Calculated results with some random noise added

## m-ZrO2, Sc on Zr's site next to a vacancy of O
approximate HSE06 results
E_C − ε(0/-1): 0.68 eV

## Si2N2O (space group Cmc21), Al on Si's site next to B on Si's site
approximate HSE06 results
transition level above valence band (+1/0): 0.17 eV

## ZnTe, vacancy-assisted Cd on Zn sites (with V_Zn) in the -2 charge state, zinc-blende
approximate HSE06 results
hopping barrier for long-range diffusion (in all three dimensions): 1.6 eV

## AlAs (space group F-43m), N in interstitial configuration carrying total charge -1, zinc-blende
approximate r2SCAN results
activation energy for migration (in all three dimensions): 1.17 eV

## 4H-SiC, Si vacancy
approximate HSE06 results
remark: v_Si(+1) can rearrange into a lower defect; v_Si can rearrange into a lower defect; at or just beyond a band edge in HSE06
position of the +1/0 level above the VBM: 0.22 eV

## rutile TiO2 (space group P42/mnm), V_O defect adjacent to a single Ga atom replacing Ti
approximate HSE06 results
remark: sensitive to the host's soft mode
reaction energy gain for Ga_Ti(-1) + v_O(+2) → Ga_Ti–v_O(+1): 0.5 eV

## GeO2 (space group P3121), Br migration by the interstitial mechanism, α-quartz, charge -1
approximate r2SCAN results
migration enthalpy (along [0 0 1]): 0.01 eV

## InGaZnO4 (space group P2/m), complex of an Al_Zn substitution and a vacant O site, an ordered alloy
approximate HSE06 results
binding energy with pair and constituents neutral: -0.3 eV

## bixbyite In2O3 (space group Ia-3), complex of a Hf_In substitution and N replacing an O atom
approximate HSE06 results
pair binding energy for a Fermi level at the conduction band's bottom: 0.28 eV

## wurtzite GaN (space group P63mc), 1NN complex of the Sn_Ga substitutional defect with substitutional Sn on the Ga site
approximate HSE06 results
(+2/+1) level measured from the valence band maximum: 2.91 eV

## monoclinic Ga2O3, one Li atom in place of a host Ga atom immediately neighbouring the Cl-on-O substitution
approximate HSE06 results
binding energy for all-neutral constituents: 4.47 eV

## ferroelectric orthorhombic HfO2, Y_Hf substitutional defect as a nearest neighbour of Y on the Hf sublattice
approximate HSE06 results
remark: the host may rearrange around Y_Hf–Y_Hf(+2); the host may rearrange around Y_Hf(+1)
binding energy (attraction positive) for Y_Hf(+1) + Y_Hf(+1) → Y_Hf–Y_Hf(+2): 0.37 eV